Estimated by a model fitted to DFT

crystal & space group & system & theory & remark & result \\
\hline
HfO2 & P21/c & interstitial In carrying total charge +3, monoclinic & ML-estimated HSE06 & - & migration enthalpy 2.37 eV \\
β-Si3N4 & P63/m & Re substituting for Si beside Hf on the Si site & ML-predicted HSE06 & - & charge-conserving binding energy for Hf_Si(0) + Re_Si(0) → Hf_Si–Re_Si(0) 0.41 eV \\
zinc-blende InP & - & substitutional As on the In sublattice next to substitutional Sb on the In sublattice & ML-HSE06 & - & binding energy with pair and constituents neutral 0.3 eV \\
diamond cubic Si & Fd-3m & complex of an extra, interstitial Cu atom and interstitial Si & surrogate HSE06 & shallow levels aren't counted & (+2/+1) level measured from the valence band maximum 0.12 eV \\